Estimates, from a fitted model

# ML-estimated static dielectric constant; ML-estimated average volume per atom [Å³]; ML-estimated Debye temperature [K]; ML-estimated bulk modulus K [gigapascals]; ML-estimated highest phonon frequency [cm-1]
Sr2CuSb1.7Ta0.3O8, 12.6, 13.55, 394, 110, 819
Na2CdTiO4, 13.1, 12.57, 434, 90, 673
Pt₃Cs₄Li₂N₁₂O₂₄, 5.8, 14.64, 224, 29, 1421
Rb₃P₂As, 10.3, 32.9, 173, 18, 415
Bi₀.₆₈Y₀.₃₂VO₄, 30.8, 13.62, 344, 100, 901
CaC₀.₂Ti₀.₈O₃, 120, 11.37, 580, 150, 1115
LiErSiO₄, 9.1, 11.51, 513, 120, 972
Sr4PrB3O10, 11.1, 14.02, 401, 80, 1314